Surrogate-model predictions for possibly hypothetical materials (not first-principles results):

ML-DFT (r2SCAN) predicts that Y2Pt6GaMo (space group R-3m, no. 166) has a daylight through a 10 nm film of 19 %.
ML-DFT (r2SCAN) gives KCu4AsS4 (space group P2_1, no. 4) a distance to the next conduction band of its spin of 0.0 eV.
ML-r²SCAN+U shifted to the HSE06 gap gives Bi2Ni2O5 (space group P2) a refractive index at 589 nm (along c) of 2.5.
ML-DFT (r2SCAN) gives Ru4Rh3 (space group P63/m) a magnetisation of 0.04 T.